ML estimates

ML-DFT-r2SCAN predicts that MgInAsS (Pmn2<sub>1</sub>, orthorhombic) has an estimated lowest direct bandgap of 1.35 eV.

ML-r2SCAN shifted to the HSE06 gap gives Cd<sub>2</sub>CoTe<sub>3</sub>O<sub>9</sub> (I4, tetragonal) an ideal solar cell efficiency η (thickness L = 0.5 μm, direct absorption) of 0.0 %.

ML-DFT-r2SCAN predicts that HfSnAs (I4/mmm, tetragonal) has a wavelength of the reflectance dip of 566 nm.

ML-DFT-r2SCAN gives Y<sub>3</sub>Ni<sub>4</sub>Ge<sub>4</sub>PtAu<sub>12</sub> (Cmmm, orthorhombic) a longitudinal elastic wave velocity (v<sub>l</sub>) of 3.68 km s⁻¹.

ML-DFT-r2SCAN predicts that RbLuW2O8 (P2/c) has a vib. free energy (600 K) of -62 meV atom⁻¹.

ML-DFT-r2SCAN gives FeRh<sub>2</sub>Cd (P4/mmm, tetragonal) a bare Drude plasma energy of 4.72 eV.

ML-r2SCAN+rVV10 gives Fr3ZrTe2OsO10 (P1) a cohesive energy (E<sub>coh</sub>) of 4.78 eV per atom.

ML-DFT-r2SCAN gives Y<sub>5</sub>Ga<sub>2</sub>CuS<sub>11</sub> (P-42m, tetragonal) a m<sub>n</sub>* parallel to the (001) plane of 1.03 m₀.